Task: estimate the ML-r2SCAN+rVV10 result for amorphous hafnium-arsenic-antimony (77 at.% Hf, 10 at.% As and 13 at.% Sb) (remark: a learned potential made the glass).
Answer: formation energy E<sub>f</sub> -0.37 eV/atom

Task: estimate the ML-r2SCAN+rVV10 result for amorphous Si<sub>21.5</sub>B<sub>8.9</sub>P<sub>3.8</sub>O<sub>65.8</sub> (remark: a learned potential made the glass).
Answer: formation energy E<sub>f</sub> -2.78 eV/atom

Q: What does ML-r2SCAN+rVV10 give for amorphous P-doped SiO<sub>2</sub> (16 cation % P) (remark: a learned potential made the glass)?
A: The formation energy E<sub>f</sub> is -2.84 eV/atom.

Task: estimate the ML-r2SCAN+rVV10 result for amorphous B<sub>15.8</sub>Ti<sub>15.5</sub>Hf<sub>4.7</sub>O<sub>64</sub> (remark: a learned potential made the glass).
Answer: formation energy E<sub>f</sub> -3.02 eV/atom

Task: estimate the ML-r2SCAN result for amorphous zirconium-palladium-titanium-nitrogen (27 at.% Zr, 23 at.% Pd, 9 at.% Ti and 41 at.% N) (remark: a learned potential made the glass).
Answer: formation energy E<sub>f</sub> -1.17 eV/atom

Task: estimate the ML-r2SCAN result for amorphous Ni74Y26 (remark: a learned potential made the glass).
Answer: formation energy E<sub>f</sub> -0.21 eV/atom

Q: What does ML-r2SCAN give for amorphous iron-cobalt-boron (48 at.% Fe, 12 at.% Co and 40 at.% B) (remark: a learned potential made the glass)?
A: The formation energy E<sub>f</sub> is -0.04 eV/atom.

Task: estimate the ML-r2SCAN+rVV10 result for amorphous Si<sub>36.6</sub>B<sub>3.4</sub>Ca<sub>2.1</sub>O<sub>13.3</sub>N<sub>44.6</sub> (remark: a learned potential made the glass).
Answer: formation energy E<sub>f</sub> -1.45 eV/atom

Q: What does ML-r2SCAN+rVV10 give for amorphous Hf95Lu5 oxynitride with 50% N (remark: a learned potential made the glass)?
A: The formation energy E<sub>f</sub> is -2.70 eV/atom.

Task: estimate the ML-r2SCAN result for amorphous Al76B20Co4 (remark: a learned potential made the glass).
Answer: formation energy E<sub>f</sub> 0.06 eV/atom

Task: estimate the ML-r2SCAN result for amorphous iron-gallium-phosphorus (81 at.% Fe, 9 at.% Ga and 10 at.% P) (remark: a learned potential made the glass).
Answer: formation energy E<sub>f</sub> -0.03 eV/atom

Task: estimate the ML-r2SCAN+rVV10 result for amorphous Y<sub>21.4</sub>B<sub>7.3</sub>Mg<sub>6.9</sub>Si<sub>4.8</sub>O<sub>59.6</sub> (remark: a learned potential made the glass).
Answer: formation energy E<sub>f</sub> -3.42 eV/atom